Surrogate-model predictions

{"compound": "Nb(110) bonded to SrO(110)", "method": "surrogate r2SCAN+rVV10", "remark": "this method failed a lab check: a work of adhesion's change between two substrates", "W_sep [J/m^2]": 2.03}
{"compound": "cubic TmAu(110)/orthorhombic TlAgTe(001) junction", "method": "surrogate r2SCAN+rVV10", "remark": "this method failed a lab check: work of separation", "W_sep [J/m^2]": 1.56}
{"compound": "cubic ScPt(111)/rhombohedral Ba2NF(10-14) junction", "method": "surrogate r2SCAN+rVV10", "remark": "this method failed a lab check: work of separation", "W_sep [J/m^2]": 1.61}
{"compound": "C49 ZrSi2(021)/cubic CoO(100) junction", "method": "surrogate r2SCAN+rVV10", "remark": "this method failed a lab check: work of separation", "W_sep [J/m^2]": 1.31}
{"compound": "tetragonal BaS3(101)/tetragonal CdAs2(100) junction", "method": "surrogate r2SCAN+rVV10", "W_sep [J/m^2]": 0.8}
{"compound": "cubic CuI(110)/tetragonal CuInSe2(101) junction", "method": "surrogate r2SCAN+rVV10", "W_sep [J/m^2]": 0.22}
{"compound": "monoclinic Co2Al9(001)/hexagonal GdInO3(10-10) junction", "method": "surrogate r2SCAN+rVV10", "remark": "this method failed a lab check: work of separation", "W_sep [J/m^2]": 2.08}
{"compound": "cubic Fe4N(110)/TiSi2(021) (Cmcm) junction", "method": "surrogate r2SCAN+rVV10", "W_sep [J/m^2]": 3.9}